Sr3CoOP2 (P4/mmm) / ML-r2SCAN / electron mass (in the ab plane) 2.5 m_e
Fr4VS4 (P42/nmc) / ML-r2SCAN+rVV10 / electron mass (in the ab plane) 5 m_e
LuNpO4 (P4/mmm, tetragonal) / ML-r2SCAN+rVV10 / electron mass (in the ab plane) 1.6 m_e
CsMgInCl6 (P312, trigonal) / ML-r2SCAN+rVV10 / electron mass (in the ab plane) 0.9 m_e
K2InRhO4 (P-3m1, trigonal) / ML-r2SCAN / electron mass (in the ab plane) 0.9 m_e
TcRhTaO6 (P4_2nm, tetragonal) / ML-r2SCAN+U / electron mass (in the ab plane) 1.7 m_e
Ag2GaBO4 (I-4, tetragonal) / ML-r2SCAN / electron mass (in the ab plane) 0.3 m_e
Ag2GeCl6 (R-3, rhombohedral) / ML-r2SCAN+rVV10 / electron mass (in the ab plane) 0.6 m_e
Lu2MgO4 (I4/mmm, tetragonal) / ML-r2SCAN / electron mass (in the ab plane) 0.4 m_e
Na2MnGeI6 (R3, rhombohedral) / ML-r2SCAN+U+rVV10 / electron mass (in the ab plane) 1.2 m_e
NaAgClF (P-6m2, hexagonal) / ML-r2SCAN+rVV10 / electron mass (in the ab plane) 0.5 m_e
ThHSF (R3m) / ML-r2SCAN+rVV10 / electron mass (in the ab plane) 1.7 m_e
CsNpO2(CO3) (P6_3/mmc, hexagonal) / ML-r2SCAN / electron mass (in the ab plane) 23 m_e
NbOF3 (P4_2/mnm, tetragonal) / ML-r2SCAN+rVV10 / electron mass (in the ab plane) 3 m_e
Cs5SbTe4O4F26 (P63mc) / ML-r2SCAN / electron mass (in the ab plane) 1.7 m_e
Li2ZnSnTe4 (I-42m, tetragonal) / ML-r2SCAN+rVV10 / electron mass (in the ab plane) 0.3 m_e
BaMgAsF (P4/nmm, tetragonal) / ML-r2SCAN / electron mass (in the ab plane) 0.3 m_e
KPdIO6 (P312, trigonal) / ML-r2SCAN / electron mass (in the ab plane) 3 m_e
KLi2AlN2 (I4/mmm) / ML-r2SCAN / electron mass (in the ab plane) 0.5 m_e
Rb3Tl3HgBr8 (R-3m) / ML-r2SCAN+U+rVV10 / electron mass (in the ab plane) 0.8 m_e
B6Se (R-3m) / ML-r2SCAN / electron mass (in the ab plane) 0.3 m_e
CdSr3Br8 (R-3, rhombohedral) / ML-r2SCAN+rVV10 / electron mass (in the ab plane) 0.5 m_e
LiAl(SO4)2 (P-3, trigonal) / ML-r2SCAN / electron mass (in the ab plane) 0.6 m_e
Tl2MnNpBr6 (R3) / ML-r2SCAN+rVV10 / electron mass (in the ab plane) 15 m_e
Na2Be2AsP (P-6m2, hexagonal) / ML-r2SCAN+rVV10 / electron mass (in the ab plane) 0.6 m_e
Y3Sn6N11 (P4bm, tetragonal) / ML-r2SCAN+rVV10 / electron mass (in the ab plane) 0.28 m_e
Ra4Mg4P4ClF3 (P4/nmm, tetragonal) / ML-r2SCAN / electron mass (in the ab plane) 0.3 m_e
Cs4Ca3Tl2Ga2F18 (P4/mmm, tetragonal) / ML-r2SCAN / electron mass (in the ab plane) 0.9 m_e
Pb8Mg(BO3)6 (R-3) / ML-r2SCAN / electron mass (in the ab plane) 1.3 m_e
Be3Al2C3 (R-3m, rhombohedral) / ML-r2SCAN / electron mass (in the ab plane) 0.3 m_e
RbPdAsS4 (I4/mcm) / ML-r2SCAN+rVV10 / electron mass (in the ab plane) 1.1 m_e
Li3HS2 (R-3m, rhombohedral) / ML-r2SCAN / electron mass (in the ab plane) 0.6 m_e